ML-r2SCAN with HSE06 band edges predicts that H_i in BeTe (space group P63mc, No. 186) (optimal growth conditions for forming the defect) (remark: further charges may be stable) has a formation energy (E_F = E_g/2) of 1.64 eV.
ML-r2SCAN+rVV10 with HSE06 band edges gives Li_Zn in AgInS4Zn2 (space group I-42m, No. 121) (optimal growth conditions for forming the defect) (remark: further charges may be stable) a formation energy (E_F = E_g/2) of 0.15 eV.
ML-r2SCAN with HSE06 band edges gives C_P in GeP2Sr (space group P41212, No. 92) (optimal growth conditions for forming the defect) (remark: further charges may be stable) a formation energy (E_F = E_g/2) of 2.77 eV.
an ML model of the study of a defect (r2SCAN, against HSE06's band edges) gives As_Se in Cu3Se4Ta (space group P-43m, No. 215) (remark: further charges may be stable) a defect formation energy for a midgap Fermi level, minimized over the allowed atomic chemical potentials of 0.70 eV.
ML-r2SCAN+rVV10 with HSE06 band edges predicts that Ru_As in As4Ba2Sr (space group Fdd2, No. 43) (optimal growth conditions for forming the defect) (remark: further charges may be stable) has a formation energy (E_F = E_g/2) of 2.74 eV.
ML-r2SCAN with HSE06 band edges gives Ca_S in AgCa2LaS4 (space group P2/m, No. 10) (optimal growth conditions for forming the defect) (remark: further charges may be stable) a formation energy (E_F = E_g/2) of 4.29 eV.
ML-r2SCAN+rVV10 with HSE06 band edges gives Pm_Cd in ordered Hg0.25Cd0.75S (space group P-43m, No. 215) (optimal growth conditions for forming the defect) (remark: further charges may be stable) a formation energy (E_F = E_g/2) of 0.72 eV.
an ML model of the study of a defect (r2SCAN, against HSE06's band edges) predicts that Mg_i in cubic CaF2 (remark: further charges may be stable) has a defect formation energy for a midgap Fermi level, minimized over the allowed atomic chemical potentials of -1.44 eV.
ML-r2SCAN with HSE06 band edges predicts that H_i in MnP4 (space group P-1, No. 2) (optimal growth conditions for forming the defect) (remark: further charges may be stable) has a formation energy (E_F = E_g/2) of 1.53 eV.
ML-r2SCAN with HSE06 band edges predicts that Mo_V in K3O3SeV (space group P21/m, No. 11) (optimal growth conditions for forming the defect) (remark: further charges may be stable) has a formation energy (E_F = E_g/2) of -0.09 eV.
ML-r2SCAN+rVV10 with HSE06 band edges gives H_i in S3Zr (space group P21/m, No. 11) (optimal growth conditions for forming the defect) (remark: further charges may be stable) a formation energy (E_F = E_g/2) of 1.34 eV.
ML-r2SCAN+rVV10 with HSE06 band edges predicts that Ti on Hg's site in HgBe2S3 (space group Cc) (in the growth that favours it most) (remark: further charges may be stable) has a formation energy (E_F = E_g/2) of 1.38 eV.